ML-GW (G0W0 from r2SCAN) gives MgBeTe2 (P-4m2, #115) an estimated band gap of 3.43 eV.
ML-r2SCAN+rVV10 predicts that Fe(110)/NiSi2(110) (remark: this method failed a lab check) has a work of interfacial separation per unit area of 4.00 J m⁻².
ML-DFT-HSE06 gives NaBa2IO6(011) (P21/c, #14) (from the bulk band edges) an ionization energy of 5.22 eV.
ML-r2SCAN+rVV10 with HSE06 band edges predicts that orthorhombic CaZrO3(001) on a tetragonal Cu2WS4(001) substrate has a VBM of CaZrO3 relative to Cu2WS4 of -0.56 eV.